These calculated values have been blurred a little, so none is exact

{"formula": "2H-WSe2", "case": "V_Se-V_W complex", "xc": "approximate HSE06", "binding energy (positive if they attract) (between neutral defects) [eV]": 1.85}
{"formula": "zinc-blende GaAs", "case": "Be-on-Ga substitution in the first coordination shell of one O atom in place of a host As atom", "xc": "approximate HSE06", "binding energy with the Fermi level at the valence band's top [eV]": 0.93}
{"formula": "bulk 2H-WS2", "case": "N substituting for S and a vacancy left by a missing W atom on neighbouring sites", "xc": "approximate HSE06", "pair binding energy for a Fermi level at the valence band's top [eV]": 0.03}
{"formula": "Hf0.5Zr0.5O2 in hafnia's polar orthorhombic form, with Hf and Zr in alternate (001) planes", "case": "magnesium substituting for hafnium next to a vacancy on the oxygen site", "xc": "approximate HSE06", "remark": "the host may rearrange around Mg_Hf–v_O(+2); a lower state of Mg_Hf–v_O(+2) may be missing; the host may rearrange around Mg_Hf(0)", "defect-pair binding energy for Mg_Hf(0) + v_O(+2) → Mg_Hf–v_O(+2) [eV]": 1.46}